# Surrogate-model predictions

When NiSbAsO6 (P-31c) is calculated with ML-r²SCAN, the universal elastic anisotropy index is 0.6.

We ran ML-r²SCAN on Ba4P6N12Se (I-43m, no. 217) and found that its maximum piezoelectric strain constant in shear is 5 pC/N.

We ran ML-r2SCAN shifted to the HSE06 gap on Ra2AcSbO6 (R-3) and found that its refractive index along the c axis at 589 nm is 2.0.

We ran ML-r²SCAN on a (001)-oriented SrAgTeF surface (P2/c, no. 13) and found that its offset of occupied surface levels above the VB edge is 0.45 eV.

We ran ML-r²SCAN on Hf7Si5B2IrRu8 (I-42m, no. 121) and found that its logarithmic derivative of the magnetic moment with respect to volume is 3.2.

We ran ML-r2SCAN+rVV10 shifted to the HSE06 gap on KAgS (Cmcm, no. 63) and found that its refractive index along the c axis at 589 nm is 2.3.

We ran ML-r2SCANh on Ag2MnF6 (C2/m, no. 12) and found that its Js is 0.29 T.

We ran ML-r2SCAN+rVV10 shifted to the HSE06 gap on In(NH3)Br (P21/m) and found that its n(0) is 2.0.

We ran ML-r²SCAN on GeRhH6 (P312, no. 149) and found that its net magnetic moment μ is 0.00 μ_B/atom.

When LiY3SiS7 (Cm, no. 8) is calculated with ML-r²SCAN, the maximum g33 over all directions is 190 mV m/N.

We ran ML-r2SCAN+rVV10 on the CeO2 (110)/Hf (0001) interface and found that its separation between the metal and substrate slabs is 1.2 angstrom.

We ran ML-r2SCAN+rVV10 on a ZnAs (001)/Sr2Si (001) junction and found that its interfacial dipole shift is 1.9 eV.

We ran ML-r²SCAN on LaCaRh4 (F-43m, no. 216) and found that its reflectivity (633 nm) is 69 %.

When Sr5Ni9 (R-3m, no. 166) is calculated with ML-r²SCAN, the ρλ product along the least favorable axis is 45 ×10⁻¹⁶ Ω m².

When NaClF6 (C2/m, no. 12) is calculated with ML-r²SCAN, the m*_DOS (electrons) is 9 mₑ.

When Ca3Cu2O4F2 (I4/mmm, no. 139) (at T = 300 K) is calculated with ML-r2SCAN+rVV10, the κ-weighted median phonon relaxation time is 2.0 ps.